Surrogate-model predictions

Formula; Space group; System; Functional; Result
C; Fd-3m; Al on C's site next to interstitial Ni; ML-estimated HSE06; E_bind (> 0 is attractive) for n-type limit, E_F = E_c -0.04 eV
h-BN; -; nitrogen vacancy defect neighboring the cobalt interstitial; surrogate HSE06; E_bind (> 0 is attractive) for (Vac_N-Co_i)⁻ formed from Vac_N⁻ + Co_i⁰ 3.16 eV